At the ML-r²SCAN+rVV10 with HSE06 band edges level, Rh vacancy in ScRhSe3 [R3m] (remark: further charges may be stable) shows a (0/−1) charge transition level above the VBM of 0.2 eV.

According to ML-r²SCAN+rVV10 and HSE06, C11H9Cl2N3O4 [P-1] has a high-frequency dielectric constant of 3.1.

At the ML-DFT-r2SCAN level, As1 Hf1 Ti1 [I4/mmm] shows a formation enthalpy of -1.0 eV/atom.

At the ML-DFT-r2SCAN level, Mn4 P3 Zr2 [P-62m] shows a bulk modulus B of 135 GPa.